- KNbO₃–BaSnO₃ heterointerface, strained to KTa₀.₇₅Nb₀.₂₅O₃ (001): an ML model of a dielectric-dependent hybrid with spin–orbit coupling (remark: this method failed a lab check) conduction-band offset (BaSnO₃ minus KNbO₃) 0.23 eV
- AgNbO₃–CaZrO₃ heterointerface, strained to PrScO₃ (001): an ML model of a dielectric-dependent hybrid with spin–orbit coupling (remark: this method failed a lab check) conduction-band offset (CaZrO₃ minus AgNbO₃) 2.65 eV
- Ba0.5Pb0.5SnO3/CaSnO3 on BaHf0.25Sn0.75O3(001): an ML model of a dielectric-dependent hybrid with spin–orbit coupling (remark: this method failed a lab check) conduction-band offset (CaSnO₃ minus Ba₀.₅Pb₀.₅SnO₃) 0.66 eV
- β-Ga₁.₅Al₀.₅O₃–β-Al₀.₅In₀.₂₅Ga₁.₂₅O₃ heterointerface, strained to β-Al₁.₂₅Ga₀.₇₅O₃ (010): an ML model of a dielectric-dependent hybrid with spin–orbit coupling (remark: this method failed a lab check) conduction-band offset (β-Al₀.₅In₀.₂₅Ga₁.₂₅O₃ minus β-Al₀.₅Ga₁.₅O₃) -0.34 eV
- PbSn₀.₂₅Hf₀.₇₅O₃–SrZrO₃ heterointerface, strained to LaSc₀.₅Lu₀.₅O₃ (001): an ML model of a dielectric-dependent hybrid with spin–orbit coupling (remark: this method failed a lab check) conduction-band offset (SrZrO₃ minus PbHf₀.₇₅Sn₀.₂₅O₃) 1.42 eV
- β-Ga₁.₅Al₀.₅O₃–β-Al₁.₂₅In₀.₅Ga₀.₂₅O₃ heterointerface, strained to β-Ga₂O₃ (2̄01): an ML model of a dielectric-dependent hybrid with spin–orbit coupling (remark: this method failed a lab check) conduction-band offset (β-Al₁.₂₅In₀.₅Ga₀.₂₅O₃ minus β-Al₀.₅Ga₁.₅O₃) 0.29 eV
- KTaO3/YSc0.5In0.5O3 on Ba0.5Sr0.5TiO3(001): an ML model of a dielectric-dependent hybrid with spin–orbit coupling (remark: this method failed a lab check) conduction-band offset (YSc₀.₅In₀.₅O₃ minus KTaO₃) 2.76 eV
- Ba₀.₅Pb₀.₅Ti₀.₇₅Ge₀.₂₅O₃–CaSnO₃ heterointerface, strained to BaSn₀.₅Ti₀.₅O₃ (001): an ML model of a dielectric-dependent hybrid with spin–orbit coupling (remark: this method failed a lab check) conduction-band offset (CaSnO₃ minus Ba₀.₅Pb₀.₅Ti₀.₇₅Ge₀.₂₅O₃) 0.45 eV
- β-Al₀.₇₅In₀.₅Ga₀.₇₅O₃–β-Ga₀.₇₅Lu₁.₂₅O₃ heterointerface, strained to β-AlGaO₃ (001): an ML model of a dielectric-dependent hybrid with spin–orbit coupling (remark: this method failed a lab check) conduction-band offset (β-Lu₁.₂₅Ga₀.₇₅O₃ minus β-Al₀.₇₅In₀.₅Ga₀.₇₅O₃) 1.27 eV
- PbTiO₃–NaNbO₃ heterointerface, strained to LSAT (001): an ML model of a dielectric-dependent hybrid with spin–orbit coupling (remark: this method failed a lab check) conduction-band offset (NaNbO₃ minus PbTiO₃) -0.21 eV
- SrSn₀.₂₅Zr₀.₇₅O₃–PbSnO₃ heterointerface, strained to SrZr₀.₅Ti₀.₅O₃ (001): an ML model of a dielectric-dependent hybrid with spin–orbit coupling (remark: this method failed a lab check) conduction-band offset (PbSnO₃ minus SrZr₀.₇₅Sn₀.₂₅O₃) -2.17 eV
- β-In0.25Ga1.75O3/β-Al1.5Ga0.5O3 on β-Al1.25Ga0.75O3(010): an ML model of a dielectric-dependent hybrid with spin–orbit coupling (remark: this method failed a lab check) conduction-band offset (β-Al₁.₅Ga₀.₅O₃ minus β-In₀.₂₅Ga₁.₇₅O₃) 1.90 eV
- PbZr0.25Sn0.75O3/YInO3 on BaHf0.75Sn0.25O3(001): an ML model of a dielectric-dependent hybrid with spin–orbit coupling (remark: this method failed a lab check) conduction-band offset (YInO₃ minus PbZr₀.₂₅Sn₀.₇₅O₃) 0.60 eV
- β-Ga₀.₅Al₁.₅O₃–β-Al₀.₅In₀.₂₅Ga₁.₂₅O₃ heterointerface, strained to β-Ga₂O₃ (010): an ML model of a dielectric-dependent hybrid with spin–orbit coupling (remark: this method failed a lab check) conduction-band offset (β-Al₀.₅In₀.₂₅Ga₁.₂₅O₃ minus β-Al₁.₅Ga₀.₅O₃) -1.23 eV
- β-In0.25Ga1.75O3/β-Al0.5In0.5GaO3 on β-AlIn0.25Ga0.75O3(−201): an ML model of a dielectric-dependent hybrid with spin–orbit coupling (remark: this method failed a lab check) conduction-band offset (β-Al₀.₅In₀.₅GaO₃ minus β-In₀.₂₅Ga₁.₇₅O₃) 0.14 eV
- CaSnO3/PbSn0.25Ti0.75O3 on BaSnO3(001): an ML model of a dielectric-dependent hybrid with spin–orbit coupling (remark: this method failed a lab check) conduction-band offset (PbSn₀.₂₅Ti₀.₇₅O₃ minus CaSnO₃) -0.26 eV